Surrogate-model predictions

## C2/m Pt3Si(10-1) on I4/m Hf5Te4(110)
estimated r²SCAN+rVV10 results
ideal work of separation: 2 J/m2

## tetragonal titanium diantimonide (101) with a tetragonal ditungsten boride (101) overlayer
estimated r²SCAN+rVV10 results
ideal work of separation: 3.5 J/m2

## Pm-3m BaSnO3(110) on Ama2 Sr2GeSe4(010)
estimated r²SCAN+rVV10 results
ideal work of separation: 1.2 J/m2

## gold(111)/W-terminated CuAl2-type ditungsten boride (001) interface
estimated r²SCAN+rVV10 results
remark: this method has passed no lab check, and failed one on pairs that react
ideal work of separation: 3.9 J/m2

## cubic rubidium selenide (111) with a monoclinic tantalum pentoxide (100) overlayer
estimated r²SCAN+rVV10 results
ideal work of separation: 0.3 J/m2

## rhombohedral boron subarsenide (10-11) with a monoclinic SrBi2O4(100) overlayer
estimated r²SCAN+rVV10 results
ideal work of separation: 0.4 J/m2

## rhodium(001)/tantalum nitride (001) (rock salt type) interface
estimated r²SCAN+rVV10 results
remark: this method has passed no lab check, and failed one on pairs that react
ideal work of separation: 4.4 J/m2

## rhombohedral GST124(0001) with a trigonal hafnium disulfide (0001) overlayer
estimated r²SCAN+rVV10 results
ideal work of separation: 0.2 J/m2

## cubic Mo3Ga(100) with a tetragonal Mo3B2(100) overlayer
estimated r²SCAN+rVV10 results
ideal work of separation: 5.2 J/m2

## hexagonal technetium(10-11) with an α-Al(110) overlayer
estimated r²SCAN+rVV10 results
ideal work of separation: 4.3 J/m2

## cubic gallium arsenide (110) with a cubic lead fluoride (111) overlayer
estimated r²SCAN+rVV10 results
ideal work of separation: 0.6 J/m2

## P63/mmc K3As(10-10) on Pbcn CaNb2O6(100)
estimated r²SCAN+rVV10 results
ideal work of separation: 1.1 J/m2

## Pm-3m TbZn(100) on P-3m1 La2O3(0001)
estimated r²SCAN+rVV10 results
remark: this method failed a lab check: work of separation
ideal work of separation: 1.4 J/m2

## tetragonal dimolybdenum nitride (001) with a NaCl-type thorium monophosphide (100) overlayer
estimated r²SCAN+rVV10 results
ideal work of separation: 2.9 J/m2

## hexagonal Ta2AlC(0001) with a cubic LaMg(100) overlayer
estimated r²SCAN+rVV10 results
ideal work of separation: 2.9 J/m2

## P63mc CdS(11-20) on Cmcm BaPdS2(010)
estimated r²SCAN+rVV10 results
ideal work of separation: 0.5 J/m2

## hcp erbium(10-11) with an orthorhombic nickel germanide (011) overlayer
estimated r²SCAN+rVV10 results
ideal work of separation: 3.4 J/m2

## thallium(0001)/hafnium oxide (001) (tetragonal zirconia type) interface
estimated r²SCAN+rVV10 results
remark: this method failed a lab check: a work of adhesion's change between two substrates
ideal work of separation: 0.5 J/m2

## F-43m TiPtGe(100) on P-4m2 AlInAs2(100) [zincblende (110)]
estimated r²SCAN+rVV10 results
ideal work of separation: 1.7 J/m2

## monoclinic tantalum diarsenide (10-1) with a tetragonal CoPt(101) overlayer
estimated r²SCAN+rVV10 results
ideal work of separation: 2.3 J/m2

## B1 lithium fluoride (100) with a trigonal Sm2O2Se(01-11) overlayer
estimated r²SCAN+rVV10 results
ideal work of separation: 0.5 J/m2

## cubic rubidium oxide (111) with a CaCu5-type YCo5(0001) overlayer
estimated r²SCAN+rVV10 results
remark: this method failed a lab check: work of separation
ideal work of separation: 0.7 J/m2

## orthorhombic indium oxyfluoride (011) with a hexagonal yttrium diboride (10-11) overlayer
estimated r²SCAN+rVV10 results
remark: this method failed a lab check: work of separation
ideal work of separation: 2.6 J/m2

## tetragonal AgLaOS(001) with a hexagonal Ti2AlC(0001) overlayer
estimated r²SCAN+rVV10 results
remark: this method failed a lab check: work of separation
ideal work of separation: 3.2 J/m2